Estimates, from a fitted model

# ML-estimated stiffness coefficient C12 [GPa]
V0.94Ta0.06 | 128
La0.3Ce0.7Sb | 15.9
Li1.02In0.98 | 34.0
Ir5N3 | 231
NiO6Rb6Ti | 24.9
Ge7Mo3 | 95
LaMn4Si8 | 69
Mo3Sb4.75Te2.25 (space group Im-3m) | 72